1. triclinic Zr15Hf4LuLiO39 in P1: ML-DFT (r2SCAN) K_0 190 GPa
2. LuSbO4 in Pnc2: ML-DFT (r2SCAN) hole effective mass m_p* 4.8 m_e
3. monoclinic TcBr3Cl in Cc: ML-r²SCAN+rVV10 hole effective mass m_p* 7.5 m_e
4. trigonal HfCdBi2Te6 in P-31m: ML-r²SCAN+rVV10 ΔH_f -0.47 eV/atom
5. R-3m Ba3As2O8(0001) on P-4m2 InGaAs2(100) [zincblende (110)]: ML-r²SCAN+rVV10 (remark: this method failed a lab check) work of separation (WoS) 0.27 J/m^2
6. monoclinic C4H4BrCuO4AsS in P21/c: ML-hybrid DFT (HSE06) estimated bandgap energy 3.17 eV
7. La3CeTl4P8S24 in C2, Ce vacancy, in the growth that favours it most: ML-r²SCAN+rVV10 with HSE06 band edges (remark: further charges may be stable) formation energy with the Fermi level at midgap 0.83 eV
8. BaSiH4 in Pnma: ML-DFT (r2SCAN) static dielectric constant 11.8
9. triclinic MgGa2(PO4)2(OH)2·8H2O in P-1: ML-DFT (r2SCAN) shear modulus G 29.6 GPa
10. single-layer Bi2Te3 in contact with VTe2: ML-r²SCAN+rVV10 with HSE06 band edges (remark: this method failed a lab check) n-SBH -0.18 eV
11. amorphous Bi20Si6Se33S41: ML-r²SCAN+D3 (remark: a learned potential made the glass) estimated band gap (tail states excluded) 1.60 eV
12. cubic Co5Fe3 in Fm-3m: ML-DFT (r2SCAN) plasma energy 7.09 eV
13. rhombohedral MgTa2O6 (magnesium ditantalate) in R3: ML-DFT (r2SCAN) estimated bandgap energy 4.07 eV
14. Ba0.5Pb0.5TiO3/SrTiO3 on SrTiO3(001): an ML model of a dielectric-dependent hybrid with spin–orbit coupling (remark: this method failed a lab check) valence-band offset (Ba0.5Pb0.5TiO3 minus SrTiO3) 0.79 eV
15. rhombohedral TbNaSe2 in R-3m: ML-DFT (r2SCAN) high-frequency dielectric constant 5.51
16. (010) monoclinic ordered SnZnTe1.5Se0.5 surface in C2: ML-DFT (r2SCAN) surface energy per unit area 0.24 J/m^2
17. amorphous Al2O3-TiO2-CaO-B2O3 (36.6 mol% TiO2, 10.7 mol% CaO and 4.6 mol% B2O3, balance Al2O3): ML-DFT (r2SCAN) (remark: a learned potential made the glass) DC dielectric constant 11.9
18. rhombohedral ErTlTe2 in R-3m: ML-r²SCAN and r²SCAN+rVV10 static dielectric constant 20.0
19. NaTa0.5Nb0.5O3/Ba0.5Sr0.5Hf0.25Ti0.75O3 heterostructure grown on SrSn0.75Ti0.25O3(001): an ML model of a dielectric-dependent hybrid with spin–orbit coupling (remark: this method failed a lab check) valence-band offset (NaTa0.5Nb0.5O3 minus Ba0.5Sr0.5Hf0.25Ti0.75O3) -0.07 eV
20. film of amorphous Ge0.8Sc0.2O1.9 on Si3Ge: ML-r²SCAN with hybrid band edges (remark: a learned potential made the glass; this method failed a lab check) CBO (Ge0.8Sc0.2O1.9 relative to Si3Ge) 0.86 eV
21. tetragonal Sn2AgPdSr in I-4m2: ML-DFT (r2SCAN) plasma energy 5.38 eV
22. Bi(0001) on Sr-ended SrSnO3(010) (orthorhombic perovskite structure): ML-r²SCAN+rVV10 with HSE06 band edges n-SBH 1.27 eV
23. Cd(0001) on Li2O(111) (antifluorite structure): ML-r²SCAN+rVV10 with HSE06 band edges n-SBH 4.73 eV
24. monoclinic Al2Be3GeSe4 in C2: ML-r²SCAN+rVV10, quasi-harmonic to first order mean linear thermal expansion coefficient at 300 K from r2SCAN 6.8 ×10⁻⁶ K⁻¹
25. (001) tetragonal Pt5YAs surface in P4/mmm: ML-BEEF-vdW, on RPBE's structures CO adsorption energy (BEEF-vdW) -1.17 eV
26. (131) orthorhombic TeTl2 surface in Cmmm: ML-DFT (r2SCAN) surface energy per unit area 0.19 J/m^2
27. triclinic SnCu2O3 in P-1: ML-hybrid DFT (HSE06) estimated bandgap energy 1.06 eV
28. orthorhombic CaAl2O4 (calcium monoaluminate) in Imma: ML-DFT (r2SCAN) shear modulus G 103 GPa
29. PbZr0.75Sn0.25O3/SrTiO3 heterostructure grown on Sr0.5Pb0.5HfO3(001): an ML model of a dielectric-dependent hybrid with spin–orbit coupling (remark: this method failed a lab check) valence-band offset (PbZr0.75Sn0.25O3 minus SrTiO3) 0.28 eV
30. monoclinic MgSr2C2O7 in Cm: ML-hybrid DFT (HSE06) high-frequency dielectric constant 2.63
31. amorphous Te0.49Al0.25Y0.14B0.12OxNy (N/(N+O) = 0.16): ML-r²SCAN+rVV10 (remark: a learned potential made the glass) material density 4.76 g/cm^3
32. monoclinic Ru2Mo3Bi7O20 in P2/m, neutral point defect Vac(O), O-rich: ML-r²SCAN+rVV10 defect formation energy 3.25 eV